Predictions of a model fitted to DFT for known or invented materials (not simulated directly).

When AlPtSn (Pnma) is calculated with ML-r2SCAN meta-GGA, the resistivity ρ at 300 K is 12.5 μΩ-cm.
When Y2ZrInC (P4/mmm) is calculated with ML-r2SCAN meta-GGA, the resistivity ρ at 300 K is 36.5 μΩ-cm.
We ran ML-r2SCAN meta-GGA on YSc<sub>3</sub>Ga<sub>4</sub> (#123) and found that its resistivity ρ at 300 K is 30.1 μΩ-cm.
When Hf<sub>6</sub>In<sub>4</sub>Cu<sub>3</sub>Pd<sub>3</sub>Au<sub>3</sub> (#123) is calculated with ML-r2SCAN meta-GGA, the resistivity ρ at 300 K is 40.8 μΩ-cm.
When Co2TaAl (Fm-3m) is calculated with ML-r2SCAN meta-GGA, the resistivity ρ at 300 K is 26.0 μΩ-cm.
We ran ML-r2SCAN meta-GGA on Li3Sb4Au21 (Pmm2) and found that its resistivity ρ at 300 K is 27.6 μΩ-cm.
When PrMn<sub>3</sub> (#225) is calculated with ML-r2SCAN meta-GGA, the resistivity ρ at 300 K is 81 μΩ-cm.
We ran ML-r2SCAN meta-GGA on HoS2 (P4/nmm) and found that its resistivity ρ at 300 K is 19.7 μΩ-cm.
When Y<sub>3</sub>GeSe<sub>2</sub> (#71) is calculated with ML-DFT (PBEsol), the resistivity ρ at 300 K is 18.6 μΩ-cm.
When ZrAl<sub>2</sub>In<sub>3</sub>Ru<sub>2</sub>Pt (#190) is calculated with ML-PBEsol + SOC, the resistivity ρ at 300 K is 53 μΩ-cm.
We ran ML-r2SCAN meta-GGA on SrFe<sub>2</sub>Sb<sub>2</sub>Pt (#63) and found that its resistivity ρ at 300 K is 104 μΩ-cm.
We ran ML-r2SCAN meta-GGA on Ca<sub>2</sub>MgZn<sub>5</sub>Ga<sub>3</sub>Au<sub>7</sub> (#1) and found that its resistivity ρ at 300 K is 28.0 μΩ-cm.
When Sm<sub>2</sub>NiGe<sub>2</sub> (#127) is calculated with ML-r2SCAN meta-GGA, the resistivity ρ at 300 K is 67 μΩ-cm.
We ran ML-r2SCAN meta-GGA on Y<sub>2</sub>ZrN<sub>2</sub> (#71) and found that its resistivity ρ at 300 K is 31.4 μΩ-cm.
When B2 VTc is calculated with ML-r2SCAN meta-GGA, the resistivity ρ at 300 K is 6.6 μΩ-cm.
We ran ML-r2SCAN meta-GGA on Y<sub>7</sub>Mn<sub>6</sub>Al<sub>3</sub>Ag<sub>3</sub>Au<sub>12</sub> (#160) and found that its resistivity ρ at 300 K is 70 μΩ-cm.
When Mn2Pt3Cu3 (P-1) is calculated with ML-DFT (PBEsol), the resistivity ρ at 300 K is 14.5 μΩ-cm.
We ran ML-DFT (PBEsol) on BaAg8As4 (I4/m) and found that its resistivity ρ at 300 K is 56 μΩ-cm.
When CuHfSnS<sub>4</sub> (#74) is calculated with ML-r2SCAN meta-GGA, the resistivity ρ at 300 K is 80 μΩ-cm.
When Hf<sub>2</sub>Zr<sub>12</sub>AlC<sub>12</sub> (#1) is calculated with ML-DFT (PBEsol), the resistivity ρ at 300 K is 30.7 μΩ-cm.
We ran ML-DFT (PBEsol) on Sc<sub>2</sub>NbBeB<sub>5</sub> (#156) and found that its resistivity ρ at 300 K is 10.2 μΩ-cm.
When FeIr (#123) is calculated with ML-PBEsol + SOC, the resistivity ρ at 300 K is 19.4 μΩ-cm.
We ran ML-DFT (PBEsol) on Sc<sub>3</sub>Ga<sub>4</sub>SiRh<sub>5</sub> (#2) and found that its resistivity ρ at 300 K is 57 μΩ-cm.
We ran ML-DFT (PBEsol) on LaY<sub>2</sub>SnC (#123) and found that its resistivity ρ at 300 K is 45.2 μΩ-cm.
We ran ML-r2SCAN meta-GGA on Ca<sub>3</sub>Sc<sub>8</sub>B<sub>6</sub> (#44) and found that its resistivity ρ at 300 K is 83 μΩ-cm.
When NbMoTe4 (P-6m2) is calculated with ML-r2SCAN meta-GGA, the resistivity ρ at 300 K is 135 μΩ-cm.
We ran ML-r2SCAN meta-GGA on V<sub>6</sub>Mn<sub>7</sub> (#166) and found that its resistivity ρ at 300 K is 80 μΩ-cm.
We ran ML-r2SCAN meta-GGA on SrPd<sub>2</sub>Si<sub>2</sub> (#129) and found that its resistivity ρ at 300 K is 30.1 μΩ-cm.
We ran ML-DFT (PBEsol) on Sc<sub>2</sub>Fe<sub>4</sub>Co<sub>12</sub>Re<sub>9</sub> (#143) and found that its resistivity ρ at 300 K is 131 μΩ-cm.
When Sc<sub>2</sub>CuAl<sub>8</sub> (#123) is calculated with ML-r2SCAN meta-GGA, the resistivity ρ at 300 K is 12.7 μΩ-cm.
When Co2FeIn (Cmcm) is calculated with ML-r2SCAN meta-GGA, the resistivity ρ at 300 K is 10.0 μΩ-cm.
We ran ML-DFT (PBEsol) on BaF<sub>4</sub>Pd<sub>5</sub> (#123) and found that its resistivity ρ at 300 K is 46.1 μΩ-cm.